Surrogate-model predictions

R-3m As(0001) on P42/mnm GeO2(110); surrogate r2SCAN+rVV10 (remark: this method failed a lab check: work of separation); work of separation: 0.39 J/m²
Pm-3m HfRu(110) on Cmcm ZrGe2(010); surrogate r2SCAN+rVV10; work of separation: 3.81 J/m²
tetragonal RbAgO(110) on top of orthorhombic GeSe(001); surrogate r2SCAN+rVV10; work of separation: 0.37 J/m²
tetragonal FePt(001) on top of trigonal Zr5Te6(10-11); surrogate r2SCAN+rVV10; work of separation: 2.24 J/m²
I4/mcm Nb5Si3(100) on Fm-3m Cu(100); surrogate r2SCAN+rVV10; work of separation: 3.65 J/m²
ε-Ni3N(0001) on top of full-Heusler Co2FeAl(110); surrogate r2SCAN+rVV10; work of separation: 4.37 J/m²
tetragonal V8N(100) on top of orthorhombic LaLuO3(001); surrogate r2SCAN+rVV10 (remark: this method failed a lab check: work of separation); work of separation: 2.6 J/m²
AlPO4(10−12) with a CuPd(110) overlayer; surrogate r2SCAN+rVV10 (remark: this method failed a lab check: a work of adhesion's change between two substrates); work of separation: 0.56 J/m²
hexagonal TiSe(10-10) on top of orthorhombic RuGa2(111); surrogate r2SCAN+rVV10 (remark: this method failed a lab check: work of separation); work of separation: 1.35 J/m²
tetragonal PdHg(101) on top of tetragonal TaP(101); surrogate r2SCAN+rVV10; work of separation: 2.39 J/m²
cubic Nb3Pt(111) on top of orthorhombic Rb2PtS2(011); surrogate r2SCAN+rVV10 (remark: this method failed a lab check: work of separation); work of separation: 1.37 J/m²
hexagonal TaS2(0001) on top of monoclinic Ir4Si5(001); surrogate r2SCAN+rVV10; work of separation: 1.36 J/m²